Values estimated by a neural network (not simulated directly).

When tetragonal AcZn$_2$KF$_8$ (space group I422) is calculated with ML-r²SCAN shifted to the HSE06 gap, the long-wavelength index of refraction is 1.46.